| compound | space group | system | method | remark | result |
|---|---|---|---|---|---|
| Ru10Sr11O33 | #25 | - | ML-r2SCAN meta-GGA | - | formation energy per atom -2.06 eV/atom |
| Mg5Pd2 | P63/mmc | - | ML-r2SCAN meta-GGA | - | formation energy per atom -0.45 eV/atom |
| Cs6Sr3Np2CdO12 | C2/m | (20-1) surface, from the bulk band edges | ML-HSE06 hybrid DFT | - | ionization energy 2.82 eV |
| hexagonal BN(0001)/trigonal Er2O2Se(0001) junction | - | - | ML-r2SCAN+rVV10 with HSE06 band edges | 4f levels left out | VBO (BN − Er2O2Se) -1.98 eV |
| amorphous Sn77Al17Ga6 oxide | - | - | ML-r2SCAN+rVV10 | a learned potential made the glass | Young's modulus 136 GPa |
| Os(0001) deposited on Li-terminated γ-LiAlO2-structured LiAlO2(101) | - | - | ML-r2SCAN+rVV10 with HSE06 band edges | - | n-SBH 2.95 eV |
| bcc Ba | - | isolated Sr impurity | ML-r2SCAN meta-GGA | - | solution energy relative to the elemental solute 0.30 eV |
| amorphous Sn57In36Ga7 oxide | - | - | ML-r2SCAN+rVV10 | a learned potential made the glass | formation energy per atom -1.77 eV/atom |
| Cs2Fr3H5 | #74 | - | ML-r2SCAN+rVV10 | - | K_0 11.8 GPa |
| WSe2 | #194 | neutral Se vacancy (V(Se)), at the Se-rich extreme | ML-r2SCAN+rVV10 | - | formation energy E_f 3.21 eV |
| junction between Ge0.46875Si0.53125 and Mg0.875Cd0.125S on Si0.25Ge0.75(001) | - | - | ML-HSE06+SOC | this method failed a lab check | VBO (Si0.53125Ge0.46875 − Cd0.125Mg0.875S) 2.33 eV |
| CuPb8Si6O21 | #167 | - | ML-r2SCAN meta-GGA | - | K_0 49.6 GPa |